{"compound": "KAl3Se5", "space_group": "P-3c1", "method": "ML-r²SCAN+rVV10", "static dielectric constant": 9}
{"compound": "Cu2MnSnS4", "space_group": "Pc", "method": "ML-r²SCAN and HSE06", "static dielectric constant": 10}
{"compound": "CrH2V3Se10·2H2O", "space_group": "P2/c", "method": "ML-r²SCAN+U+rVV10 and HSE06", "static dielectric constant": 9}
{"compound": "Tl2CoO3", "space_group": "Cmce", "method": "ML-r²SCAN+U and HSE06", "static dielectric constant": 21}
{"compound": "Ca3GeSe4", "space_group": "Pmma", "method": "ML-r2SCAN meta-GGA", "static dielectric constant": 48}
{"compound": "Bi2GeO5", "space_group": "C2/c", "method": "ML-r2SCAN meta-GGA", "static dielectric constant": 35}
{"compound": "Ba3LaInO6", "space_group": "R-3c", "method": "ML-r2SCAN meta-GGA", "static dielectric constant": 20}
{"compound": "Nd2B6O10(OH)4·H2O", "space_group": "C2/c", "method": "ML-HSE06 hybrid DFT", "static dielectric constant": 8}
{"compound": "Mo3WO12", "space_group": "P1", "method": "ML-r²SCAN and r²SCAN+rVV10", "static dielectric constant": 32}
{"compound": "LiTlZrSe3", "space_group": "P2_1/m", "method": "ML-r²SCAN and r²SCAN+rVV10", "static dielectric constant": 30}
{"compound": "Ga2As4Se6S3", "space_group": "P6_3/mmc", "method": "ML-r²SCAN and r²SCAN+rVV10", "static dielectric constant": 22}
{"compound": "RbNbO(P2O7)", "space_group": "P21/c", "method": "ML-r²SCAN+U, with HSE06's ε∞", "static dielectric constant": 8}